compound, symmetry, system, functional, remark, result
GdTiAsO5, P3121, at 300 K, ML-DFT (r2SCAN), -, lattice thermal conductivity κ_pure of isotopically pure material 1.8 W/(m K)
2L-Cd2S, -, -, ML-r2SCAN+rVV10, this method failed a lab check, work of separation 0.39 J/m^2
LaCO, C2/m, (11-1) facet, ML-RPBE, -, RPBE E_ad(CO) -0.3 eV
Ba4CS, C2/m, -, ML-hybrid DFT (HSE06), -, estimated band gap E_g 0.0 eV
PbZr0.25Ge0.75O3/PbTiO3 on La0.5Bi0.5GaO3(001), -, -, an ML model of a dielectric-dependent hybrid with spin–orbit coupling, this method failed a lab check, ΔE_c (PbTiO3 relative to PbZr0.25Ge0.75O3) -0.4 eV
rhombohedral alumina(01-12)/lead sulfide (100) heterojunction, -, -, ML-r2SCAN+rVV10 with HSE06 band edges, -, ΔE_v (Al2O3 relative to PbS) -3.3 eV
K3Tl2Bi2As3Se10, P-1, -, ML-r2SCAN+rVV10, -, E_form -0.6 eV/atom
BaZnP2O7, P21/c, -, ML-hybrid DFT (HSE06), -, estimated band gap E_g 6.6 eV
Pt7Cu/aluminum nitride (10-10), -, -, ML-r2SCAN with HSE06 band edges, this method failed a lab check, barrier height Φ_Bn 3.4 eV
BaAl4O7, Pmn21, "K atom occupying a Ba lattice site, in the growth that favours it most", ML-r2SCAN with HSE06 band edges, further charges may be stable, formation energy with the Fermi level at midgap 0.2 eV
Ac(CrO4)Cl, C2/m, -, ML-DFT (r2SCAN), -, E_form -2.6 eV/atom
TlAgHgSe3, Cm, -, ML-r2SCAN+rVV10, -, E_form -0.2 eV/atom
SrNbB4, P6/mmm, (10-10) facet, ML-DFT (r2SCAN), -, E_vac − E_F 2.6 eV
Nb2GaSc4Ge, P31m, (11-20) facet, ML-DFT (PBEsol), -, E_vac − E_F 3.6 eV
Hg2TiO4, C2/c, -, ML-DFT (r2SCAN), -, electronic contribution to the dielectric constant 6.1
amorphous Ir60W30Pt10 alloy, -, -, ML-DFT (r2SCAN), a learned potential made the glass, E_form 0.0 eV/atom